Properties predicted by machine learning for known or invented materials (not calculations).

We ran ML-r2SCAN+rVV10 on amorphous aluminum-arsenic-antimony-tellurium (23 at.% Al, 27 at.% As, 22 at.% Sb and 28 at.% Te) (remark: a learned potential made the glass) and found that its density is 5.1 g/cm³.

We ran ML-r2SCAN+rVV10 on a-Si17.8Hf13.8Al2O66.3 (remark: a learned potential made the glass) and found that its density is 5.0 g/cm³.

We ran ML-r2SCAN+rVV10 on amorphous Zn73S27 oxide (remark: a learned potential made the glass) and found that its density is 4.6 g/cm³.

When amorphous titanium-aluminum-selenium (89 at.% Ti, 5 at.% Al and 6 at.% Se) is calculated with ML-r2SCAN+rVV10 (remark: a learned potential made the glass), the density is 4.6 g/cm³.

When amorphous La46Hf40Al14 oxynitride with 43% N is calculated with ML-r2SCAN+rVV10 (remark: a learned potential made the glass), the density is 7.2 g/cm³.

We ran ML-r2SCAN+rVV10 on amorphous Co64Sr36 oxide (remark: a learned potential made the glass) and found that its density is 5.0 g/cm³.

We ran ML-DFT (r2SCAN) on amorphous cobalt-boron-phosphorus (56 at.% Co, 31 at.% B and 13 at.% P) (remark: a learned potential made the glass) and found that its density is 7.3 g/cm³.

When amorphous zirconium-indium-antimony-selenium (19 at.% Zr, 7 at.% In, 22 at.% Sb and 52 at.% Se) is calculated with ML-r2SCAN+rVV10 (remark: a learned potential made the glass), the density is 5.4 g/cm³.

When a-La26.9Al10.6Hf6.6O29.1N26.9 is calculated with ML-r2SCAN+rVV10 (remark: a learned potential made the glass), the density is 6.2 g/cm³.

When a-B29.2La10.8O60 is calculated with ML-r2SCAN+rVV10 (remark: a learned potential made the glass), the density is 3.7 g/cm³.

When amorphous antimony-sulfur (39 at.% Sb and 61 at.% S) is calculated with ML-r2SCAN+rVV10 (remark: a learned potential made the glass), the density is 4.0 g/cm³.

We ran ML-r2SCAN+rVV10 on a-Pb32.9Y18.5O24.3N24.3 (remark: a learned potential made the glass) and found that its density is 6.9 g/cm³.

We ran ML-r2SCAN+rVV10 on amorphous Si59Zr21B20 oxynitride with 38% N (remark: a learned potential made the glass) and found that its density is 3.2 g/cm³.

When a-Zr29.1P7.3O38.2N25.5 is calculated with ML-r2SCAN+rVV10 (remark: a learned potential made the glass), the density is 5.1 g/cm³.

We ran ML-r2SCAN+rVV10 on a-Ga36.5Zn2Si1.6O59.9 (remark: a learned potential made the glass) and found that its density is 5.1 g/cm³.

When iron-niobium-zirconium-iridium metallic glass (42 at.% Fe, 24 at.% Nb, 24 at.% Zr and 10 at.% Ir) is calculated with ML-DFT (r2SCAN) (remark: a learned potential made the glass), the density is 8.8 g/cm³.